Surrogate-model predictions

surrogate DFT-HSE06 run on monoclinic HfO2 [P21/c], Mg on Hf's site next to interstitial O finished: binding energy (positive if they attract) (Fermi level at the host's own trapped hole's level) = -0.01 eV